Estimated by a model fitted to DFT

titanium monoxide (20-1)/discandium carbide (0001) / ML-r2SCAN+rVV10 / interfacial work of separation 1.98 J/m^2
magnesium cyanamide (01-12)/silica (001) [P41212] / ML-r2SCAN+rVV10 / interfacial work of separation 1 J/m^2
dizirconium silicide (001)/niobium tetratelluride (100) / ML-r2SCAN+rVV10 / interfacial work of separation 2.89 J/m^2
germanium (111)/strontium zinc oxide (100) / ML-r2SCAN+rVV10 / interfacial work of separation 1.04 J/m^2
P42/mnm TaO2(110) on Im-3m K(110) / ML-r2SCAN+rVV10 / interfacial work of separation 0.92 J/m^2
Pt2Ge3 (100)/copper (110) / ML-r2SCAN+rVV10 / interfacial work of separation 2.86 J/m^2
Nb5Te4 (110)/magnesium iodide (0001) / ML-r2SCAN+rVV10 (remark: this method failed a lab check: work of separation) / interfacial work of separation 0.2 J/m^2
dinickel germanide (100)/ferric oxide (01-12) / ML-r2SCAN+rVV10 (remark: this method failed a lab check: work of separation) / interfacial work of separation 1.61 J/m^2
trichromium silicide (110)/Pt2Ge3 (100) / ML-r2SCAN+rVV10 / interfacial work of separation 4.61 J/m^2
Pd3Sn (100)/Ti2AlC (0001) / ML-r2SCAN+rVV10 / interfacial work of separation 4.8 J/m^2
iron diarsenide (010)/hafnium oxide (011) [Pbca] / ML-r2SCAN+rVV10 / interfacial work of separation 0.67 J/m^2
ScAlN2 (100) [wurtzite (11-20)]/manganese(II) fluoride (101) / ML-r2SCAN+rVV10 / interfacial work of separation 2.57 J/m^2
indium tantalate (010)/beryllium fluoride (10-10) / ML-r2SCAN+rVV10 / interfacial work of separation 1.48 J/m^2
GeAsSe (001)/silver pertechnetate (001) / ML-r2SCAN+rVV10 / interfacial work of separation 0.35 J/m^2
P63/mmc Hf(10-11) on R32 Ni3S2(10-11) / ML-r2SCAN+rVV10 / interfacial work of separation 3.58 J/m^2
lead (111)/KDyS2 (10-11) / ML-r2SCAN+rVV10 (remark: this method failed a lab check: work of separation) / interfacial work of separation 0.45 J/m^2
palladium (111)/Sc-terminated scandium diboride (11−21) (aluminium diboride type) / ML-r2SCAN+rVV10 (remark: this method has passed no lab check, and failed one on pairs that react) / interfacial work of separation 3.53 J/m^2
K2MgH4 (001)/silicon disulfide (010) / ML-r2SCAN+rVV10 / interfacial work of separation 0.18 J/m^2
zirconium dodecaboride (100)/bismuth telluride (0001) / ML-r2SCAN+rVV10 (remark: this method failed a lab check: work of separation) / interfacial work of separation 0.71 J/m^2
Ir2Si (001)/PaAs (100) / ML-r2SCAN+rVV10 / interfacial work of separation 3.64 J/m^2
KSmS2 (0001)/sodium phosphide (0001) / ML-r2SCAN+rVV10 / interfacial work of separation 0.58 J/m^2
niobium (110)/Ca-terminated calcium zirconate (010) (orthorhombic perovskite type) / ML-r2SCAN+rVV10 (remark: this method failed a lab check: a work of adhesion's change between two substrates) / interfacial work of separation 1.44 J/m^2
Ti3Se4 (10-10)/FeNi3 (110) / ML-r2SCAN+rVV10 / interfacial work of separation 2.41 J/m^2